Compound & Space group & Functional & Shear modulus of elasticity [GPa] \\
\hline
Ta₄ZnCu₃Ni₂₄ & P3̄m1 & ML-r²SCAN & 98 \\
Zr₆KSb₂ & Immm & ML-r²SCAN & 34.6 \\